Neural-network predictions for real and hypothetical materials (not first-principles results).

We ran ML-r2SCAN+rVV10 on Ba<sub>3</sub>SnBr<sub>8</sub> [R-3m, #166] and found that its hole mass (along c) is 4.1 m_e.

We ran ML-DFT-r2SCAN on Na<sub>2</sub>Cr<sub>2</sub>TeS<sub>6</sub> [C2/m, #12] and found that its density is 3.29 g/cm³.